Machine-learning estimates, not calculations

θ-Al2O3 in C2/m, N on O's site next to Ta on Al's site; surrogate DFT-HSE06 (remark: shallow levels aren't counted); transition level above valence band (+2/+1): 0.59 eV
baddeleyite-type hafnium(IV) oxide, complex of a substitutional arsenic impurity at the hafnium site and a substitutional tantalum impurity at the hafnium site (As(Hf)–Ta(Hf)); ML-DFT-HSE06 (remark: shallow levels aren't counted); transition level above valence band (-3/-4): 5.65 eV
beta-Ga2O3 in C2/m, Ge on Ga's site next to Zn on Ga's site; ML-DFT-HSE06 (remark: shallow levels aren't counted); transition level above valence band (+1/0): 0.61 eV
indium gallium zinc oxide (InGaZnO₄) in No. 10, complex of a substitutional iron impurity at the gallium site and a substitutional lithium impurity at the zinc site (Fe(Ga)–Li(Zn)), ordered arrangement of the alloy atoms; surrogate DFT-HSE06 (remark: shallow levels aren't counted); transition level above valence band (+1/0): 0.36 eV
MgO in Fm-3m, Cl on O's site next to a vacancy of Mg; estimated DFT-HSE06 (remark: shallow levels aren't counted); transition level above valence band (0/-1): 0.86 eV
alpha-quartz silicon(IV) oxide, complex of a substitutional beryllium impurity at the silicon site and an interstitial copper atom (Be(Si)–Cuᵢ); ML-DFT-HSE06 (remark: shallow levels aren't counted); transition level above valence band (+1/0): 2.24 eV
bixbyite In2O3 in Ia-3, Ca on In's site next to Zn on In's site; ML-estimated DFT-HSE06 (remark: shallow levels aren't counted); transition level above valence band (-1/-2): 1.5 eV
wurtzite BeO in P63mc, B on Be's site next to B on Be's site; ML-DFT-HSE06 (remark: shallow levels aren't counted); transition level above valence band (-4/-5): 9.47 eV
B4 zinc monoxide, complex of a substitutional cadmium impurity at the zinc site and an interstitial nitrogen atom (Cd(Zn)–Nᵢ); surrogate DFT-HSE06 (remark: shallow levels aren't counted); transition level above valence band (0/-1): 1.87 eV
cubic diamond (carbon), germanium-vacancy complex (Ge(C)–v(C)); ML-DFT-HSE06 (remark: shallow levels aren't counted); transition level above valence band (+1/0): 0.3 eV
wurtzite aluminium nitride in No. 186, complex of a substitutional boron impurity at the aluminum site and a substitutional molybdenum impurity at the aluminum site (B(Al)–Mo(Al)); surrogate DFT-HSE06 (remark: shallow levels aren't counted); transition level above valence band (-1/-2): 5.42 eV
rutile SnO2 in P42/mnm, Nb on Sn's site next to interstitial Cr; ML-estimated DFT-HSE06 (remark: shallow levels aren't counted); transition level above valence band (+4/+3): 1.06 eV
h-boron nitride, complex of a substitutional carbon impurity at the boron site and a substitutional titanium impurity at the boron site (C(B)–Ti(B)); ML-predicted DFT-HSE06 (remark: shallow levels aren't counted); transition level above valence band (+1/0): 3.36 eV
wurtzite GaN in P63mc, Cl on N's site next to Cu on Ga's site; estimated DFT-HSE06 (remark: shallow levels aren't counted); transition level above valence band (+1/0): 0.74 eV
zircon-type hafnium(IV) silicate, complex of a substitutional carbon impurity at the hafnium site and a substitutional tungsten impurity at the hafnium site (C(Hf)–W(Hf)); surrogate DFT-HSE06 (remark: shallow levels aren't counted); transition level above valence band (+1/0): 3.72 eV
monoclinic ZrO2 in P21/c, Ti on Zr's site next to interstitial vanadium (V, which isn't a vacancy); estimated DFT-HSE06 (remark: shallow levels aren't counted); transition level above valence band (-1/-2): 5 eV